Estimates, from a fitted model

Columns: ML-estimated hardness [GPa]; ML-estimated formation energy [eV/atom]; ML-estimated Young modulus [gigapascals]
GaPH12Se3 is 1.03 -0.14 12.0
Hf0.97Ti0.03N is 26.1 -1.94 410
Ca0.76La0.24B6 is 29.0 -0.44 270
Ni0.84Mn0.16 is 1.71 -0.12 215
Al0.12In1.88O3 is 9.2 -1.99 176
Zn2Co is 4.11 -0.10 133
GePt4Rh3 is 2.53 -0.16 213
Ti0.42Nb0.58C is 32.3 -0.87 512
Tb0.8La0.2 is 0.60 -0.05 49.0
ZrS0.9Se0.1 is 5.9 -1.71 159
RhSi2 is 9.0 -0.50 135
Zn2PIr2 is 6.2 -0.43 165
CoGa2Mn2Ge3 is 4.53 -0.19 146
SnCaAg is 2.91 -0.50 76
Zn3O4 is 5.7 -1.50 126
EuGe2 is 2.27 -0.62 71